crystal & method & remark & elastic modulus (E) [GPa] \\
\hline
amorphous Ni79B11C10 & ML-r2SCAN & a learned potential made the glass; the modulus is about 15% above a fully relaxed glass's & 129 \\
amorphous Hf$_{0.56}$Mg$_{0.37}$Si$_{0.07}$O$_{0.47}$N$_{0.77}$ & ML-r2SCAN+rVV10 & a learned potential made the glass & 153 \\
amorphous (B$_2$O$_3$)$_{0.35}$(Al$_2$O$_3$)$_{0.276}$(SiO$_2$)$_{0.374}$ & ML-r2SCAN+rVV10 & a learned potential made the glass & 60 \\
amorphous (SiO$_2$)$_{0.791}$(B$_2$O$_3$)$_{0.163}$(ZnO)$_{0.047}$ & ML-r2SCAN+rVV10 & a learned potential made the glass & 49.4 \\
amorphous Te41Hf37Ni22 oxide & ML-r2SCAN+rVV10 & a learned potential made the glass & 76 \\
amorphous Hf$_{0.89}$Ge$_{0.11}$O$_{0.8}$N$_{0.8}$ & ML-r2SCAN+rVV10 & a learned potential made the glass & 160 \\
amorphous Mo33Ti15Al24Nb28 & ML-r2SCAN & a learned potential made the glass; the modulus is about 15% above a fully relaxed glass's & 139 \\
amorphous Ni$_{53}$Mg$_{25}$Al$_{15}$Pt$_7$ (at.%) & ML-r2SCAN & a learned potential made the glass; the modulus is about 15% above a fully relaxed glass's & 96 \\